# ML estimates (not first-principles results)

With ML-r²SCAN, we obtain for Sr2LuNbSi2O10 [P2/c, monoclinic] a max. phonon frequency of 1079 cm⁻¹.
Calculations on Co5As3 [P4/mmm, tetragonal] with ML-r²SCAN yield a spin polarization ratio at the Fermi energy (absolute value) of 3 %.